Estimated by a model fitted to DFT

Compound  Space group  System  Theory  Remark  Result
bixbyite In2O3  -  Cu–Nb defect pair (Cu_i–Nb_In)  ML-estimated HSE  shallow levels aren't counted  transition level above valence band (+2/+1) 2.44 eV
wurtzite GaN  P63mc  Sc on Ga's site next to Si on N's site  estimated HSE  shallow levels aren't counted  transition level above valence band (+3/+1) 0.57 eV